Estimates from a network trained on simulations for materials that may not exist.

ML-hybrid DFT (HSE06) gives amorphous As52Ta48 oxynitride with 39% N (remark: a learned potential made the glass) an estimated E_gap (incl. tail states) of 3.0 eV.